Estimated by a model fitted to DFT

cubic SrF2(111) on a rhombohedral ZnSnF6(01-12) substrate by surrogate r²SCAN+rVV10 -> work of separation per unit area 0.49 J/m^2